Estimated by a model fitted to DFT

compound  symmetry  case  method  result
TiO2  -  Fe in interstitial configuration carrying total charge 0, rutile  estimated HSE06  migration barrier 0.69 eV
ZnO  P63mc  Br(i), q = +3, wurtzite  ML-r2SCAN  energy barrier for diffusion (excluding formation) 0.92 eV
Y2O3  Ia-3  B migration by the interstitial mechanism, bixbyite, charge +1  ML-estimated HSE06  migration barrier 1.63 eV
AlAs  F-43m  vacancy-mediated F diffusion, zinc-blende, on As's site, paired with a vacancy of As, charge +3  surrogate HSE06  rate-limiting migration barrier 2.43 eV